Estimates for ideal, clean interfaces

Compound & Theory & Remark & Interfacial work of separation [J/m²] \\
\hline
Hf2Si(001) (I4/mcm)/TiSe(10-10) (P63/mmc) junction & estimated r2SCAN+rVV10 & - & 2.83 \\
NbBO4(100) (I41/amd)/LiO(0001) (P63/mmc) junction & estimated r2SCAN+rVV10 & - & 1 \\
Pt2Si3(0001) (P63/mmc)/TaSi2(10-10) (P6422) junction & estimated r2SCAN+rVV10 & - & 3.17 \\
R-3m PdCoO2(0001) on P4/nmm CuMnAs(100) & estimated r2SCAN+rVV10 & - & 4.18 \\
ScGe(111) (Cmcm)/Tc(10-11) (P63/mmc) junction & estimated r2SCAN+rVV10 & - & 4.16 \\
TiO2(101) (anatase type) covered by Bi(0001) & estimated r2SCAN+rVV10 & this method failed a lab check: a work of adhesion's change between two substrates & 0.32 \\
PrHg(100) (Pm-3m)/Bi4Ge3O12(100) (I-43d) junction & estimated r2SCAN+rVV10 & this method failed a lab check: work of separation & 3.1 \\
Fd-3m SrPd2(110) on Fm-3m Na2O(110) & estimated r2SCAN+rVV10 & this method failed a lab check: work of separation & 1.47 \\